Rough figures, taken from calculations and perturbed at random

baddeleyite-type HfO2, F on the O sublattice with Nb on the Hf sublattice as its nearest neighbour by approximate HSE06 => binding energy (positive if they attract) (F_O(+1) + Nb_Hf(+1) → F_O–Nb_Hf(+2)) -0.26 eV
3C-SiC (F-43m), B_Si-B_Si pair by approximate HSE06 => position of the -1/-2 level above the VBM 1.36 eV
Al2O3 (C2/m), vanadium migration by the interstitial mechanism, θ-phase, charge +3, unpaired electrons: 2 by approximate r²SCAN => migration energy (E<sub>m</sub>) parallel to [0 1 0] 0.52 eV